Surrogate-model predictions for known or invented materials

Formula & Space group & System & Theory & Estimated surface bandgap E_g [eV] \\
\hline
SrNa2S2 & Pnma & (210) surface & ML-r2SCAN meta-GGA & 2.92 \\